Machine-learning estimates for materials that may not exist (not first-principles results)

cubic CaF<sub>2</sub>(111)/tetragonal Ba<sub>4</sub>Sb<sub>2</sub>O(001) heterojunction by ML-r2SCAN+rVV10 with HSE06 band edges => valence offset (film less substrate) -6.43 eV
hexagonal GaS(0001)/SiO<sub>2</sub>(001) (I-42d) heterojunction by ML-r2SCAN+rVV10 with HSE06 band edges => valence offset (film less substrate) 3.31 eV
tetragonal AgIn<sub>5</sub>Se<sub>8</sub>(001)/rhombohedral Al<sub>2</sub>O<sub>3</sub>(0001) heterojunction by ML-r2SCAN+rVV10 with HSE06 band edges => valence offset (film less substrate) 0.88 eV
rhombohedral AgInO<sub>2</sub>(01-12)/orthorhombic Ba<sub>2</sub>ZnAs<sub>2</sub>(010) heterojunction by ML-r2SCAN+rVV10 with HSE06 band edges => valence offset (film less substrate) -1.64 eV
NaMgP(001) (P4/nmm)/PbHfO<sub>3</sub>(210) (P4mm) heterojunction by ML-r2SCAN+rVV10 with HSE06 band edges => valence offset (film less substrate) 1.19 eV
tetragonal PbBrF(001)/monoclinic ZnAs<sub>2</sub>(100) heterojunction by ML-r2SCAN+rVV10 with HSE06 band edges => valence offset (film less substrate) -2.88 eV
P-3m1 ZrSe2(0001) on R-3m KHoS2(10-11) by ML-r2SCAN+rVV10 with HSE06 band edges (remark: 4f levels left out) => valence offset (film less substrate) 0.04 eV
monoclinic Ba<sub>2</sub>Bi<sub>2</sub>O<sub>5</sub>(100)/GaSe(0001) (P6<sub>3</sub>/mmc) heterojunction by ML-r2SCAN+rVV10 with HSE06 band edges => valence offset (film less substrate) -0.17 eV
tetragonal SnO<sub>2</sub>(110)/cubic NaI(110) heterojunction by ML-r2SCAN+rVV10 with HSE06 band edges => valence offset (film less substrate) -1.59 eV
tetragonal CaMoO<sub>4</sub>(101)/hexagonal WSe<sub>2</sub>(0001) heterojunction by ML-r2SCAN+rVV10 with HSE06 band edges => valence offset (film less substrate) -1.93 eV
tetragonal CoF<sub>2</sub>(101)/hexagonal SrAgP(0001) heterojunction by ML-r2SCAN+rVV10 with HSE06 band edges => valence offset (film less substrate) -3.54 eV
monoclinic ZnWO<sub>4</sub>(110)/cubic ScNiSb(110) heterojunction by ML-r2SCAN+rVV10 with HSE06 band edges => valence offset (film less substrate) -3.84 eV
tetragonal BaTe<sub>3</sub>(101)/tetragonal ZnCN<sub>2</sub>(110) heterojunction by ML-r2SCAN+rVV10 with HSE06 band edges => valence offset (film less substrate) 1.33 eV
cubic AgBr(110)/orthorhombic CaH<sub>2</sub>(001) heterojunction by ML-r2SCAN+rVV10 with HSE06 band edges => valence offset (film less substrate) 0.71 eV
monoclinic ScNbO<sub>4</sub>(010)/trigonal SnSe<sub>2</sub>(0001) heterojunction by ML-r2SCAN+rVV10 with HSE06 band edges => valence offset (film less substrate) -1.44 eV
tetragonal PbTiO<sub>3</sub>(210)/SrBaSn(100) (Pnma) heterojunction, coincidence cell 2 by ML-r2SCAN+rVV10 with HSE06 band edges => valence offset (film less substrate) -2.55 eV
P63mc BeO(10-10) on I41/a SrMoO4(001) by ML-r2SCAN+rVV10 with HSE06 band edges => valence offset (film less substrate) 0.74 eV
rhombohedral Sb<sub>2</sub>Te<sub>3</sub>(0001)/cubic Si(110) heterojunction by ML-r2SCAN+rVV10 with HSE06 band edges => valence offset (film less substrate) 0.41 eV
cubic RaF<sub>2</sub>(111)/cubic CaF<sub>2</sub>(111) heterojunction by ML-r2SCAN+rVV10 with HSE06 band edges => valence offset (film less substrate) 0.43 eV
rhombohedral NaInSe<sub>2</sub>(10-14)/orthorhombic Bi<sub>2</sub>S<sub>3</sub>(100) heterojunction by ML-r2SCAN+rVV10 with HSE06 band edges => valence offset (film less substrate) 0.41 eV
rhombohedral MoS<sub>2</sub>(0001)/cubic Ge(110) heterojunction by ML-r2SCAN+rVV10 with HSE06 band edges => valence offset (film less substrate) -0.74 eV
cubic CdF<sub>2</sub>(110)/rhombohedral Ge<sub>4</sub>As<sub>2</sub>Te<sub>7</sub>(0001) heterojunction by ML-r2SCAN+rVV10 with HSE06 band edges => valence offset (film less substrate) -4.02 eV
orthorhombic ThSe<sub>2</sub>(101)/cubic CdTe(110) heterojunction by ML-r2SCAN+rVV10 with HSE06 band edges => valence offset (film less substrate) -0.39 eV
tetragonal HgCdTe<sub>2</sub>(100) [zincblende (110)]/cubic MgTe<sub>2</sub>(100) heterojunction by ML-r2SCAN+rVV10 with HSE06 band edges => valence offset (film less substrate) 0.30 eV
C2/c Bi2Se3O10(110) on I-42d CuGaSe2(110) by ML-r2SCAN+rVV10 with HSE06 band edges => valence offset (film less substrate) -2.95 eV
hexagonal MoSe<sub>2</sub>(0001)/cubic CsF(100) heterojunction, coincidence cell 2 by ML-r2SCAN+rVV10 with HSE06 band edges => valence offset (film less substrate) 1.78 eV
Pnnm FeAs2(010) on Cmce Bi2TeO6(010) by ML-r2SCAN+rVV10 with HSE06 band edges => valence offset (film less substrate) 1.57 eV
cubic ZnGa<sub>2</sub>O<sub>4</sub>(111)/orthorhombic SrIn<sub>2</sub>O<sub>4</sub>(001) heterojunction by ML-r2SCAN+rVV10 with HSE06 band edges => valence offset (film less substrate) -0.29 eV
P-3m1 BaMg2Sb2(10-11) on C2/c CaAl4O7(100) by ML-r2SCAN+rVV10 with HSE06 band edges => valence offset (film less substrate) 4.15 eV
cubic InSb(110)/tetragonal GeO<sub>2</sub>(100) heterojunction by ML-r2SCAN+rVV10 with HSE06 band edges => valence offset (film less substrate) 3.58 eV
orthorhombic La<sub>2</sub>TiO<sub>5</sub>(001)/cubic BaZrO<sub>3</sub>(100) heterojunction by ML-r2SCAN+rVV10 with HSE06 band edges => valence offset (film less substrate) -0.16 eV
trigonal Nd<sub>2</sub>O<sub>3</sub>(0001)/orthorhombic FeAs<sub>2</sub>(010) heterojunction by ML-r2SCAN+rVV10 with HSE06 band edges (remark: 4f levels left out) => valence offset (film less substrate) -1.97 eV